ML estimates (not first-principles results)

When fcc Au(111)/cubic InSb(111)A is calculated with ML-r²SCAN+rVV10, the interface dipole is 1.03 eV.
When trigonal PtS2(0001)/tetragonal Si3Ge(112) [diamond structure (110)] is calculated with ML-r²SCAN+rVV10, the interface dipole is 0.67 eV.
When Pnma PbBr2(100) on Pnma YScO3(110) is calculated with ML-r²SCAN+rVV10, the interface dipole is 1.84 eV.
We ran ML-r²SCAN+rVV10 on hexagonal YB2(11-20)/tetragonal CuBSe2(110) and found that its interface dipole is -1.43 eV.
When cubic Sc4C3(100)/wurtz-stannite Cu2CdSiSe4(010) is calculated with ML-r²SCAN+rVV10, the interface dipole is -1.51 eV.
When monoclinic Ni5Ge3(001)/monoclinic Sc2Si2O7(110), coincidence cell 3 is calculated with ML-r²SCAN+rVV10, the interface dipole is 0.52 eV.
We ran ML-r²SCAN+rVV10 on cubic Na2S(110)/orthorhombic CrSBr(001) and found that its interface dipole is -0.57 eV.
When hexagonal Zr5Al3C(0001)/cubic Ge(111) is calculated with ML-r²SCAN+rVV10, the interface dipole is -1.12 eV.
When C2/c Pd5B2(100) on Fd-3m Si(100) is calculated with ML-r²SCAN+rVV10, the interface dipole is -0.27 eV.
When trigonal Mg3Nb6O11(01-12)/tetragonal MgF2(100) is calculated with ML-r²SCAN+rVV10, the interface dipole is -0.68 eV.
We ran ML-r²SCAN+rVV10 on cubic Na2S(111)/wurtz-stannite Cu2CdSiS4(010) and found that its interface dipole is -1.04 eV.
We ran ML-r²SCAN+rVV10 on bcc V(110)/cubic NaBr(100) and found that its interface dipole is 2.64 eV.
We ran ML-r²SCAN+rVV10 on rhombohedral RbNdS2(0001)/rhombohedral Bi2Te2Se(0001) and found that its interface dipole is -1.91 eV.
We ran ML-r²SCAN+rVV10 on P-3m1 Co2AlSi2(11-20) on Pm-3m SrTiO3(100), fit 2 and found that its interface dipole is 0.92 eV.
When P63/mmc Ti(0001) on Pmmm KAuO2(011) is calculated with ML-r²SCAN+rVV10, the interface dipole is 0.74 eV.
When rutile RuO2(110)/tetragonal Ba4As2O(001) is calculated with ML-r²SCAN+rVV10, the interface dipole is 2.41 eV.